1. tetragonal InGaAs2 (100) [zincblende (110)] covered by rhombohedral CsGeI3 (11-20): ML-r2SCAN+rVV10 with HSE06 band edges ΔEc (film relative to the substrate) 0.05 eV